Machine-learning estimates, not calculations

SiC (F-43m), S migration by the vacancy mechanism, 3C, on Si's site, paired with a vacancy of Si, charge +2
functional: surrogate r2SCAN
rate-limiting migration barrier: 6.18 eV

monoclinic HfO2 (P21/c), W_Hf-Cu_i pair
functional: ML-estimated HSE06
fixed-charge binding energy (q = +2): 0.16 eV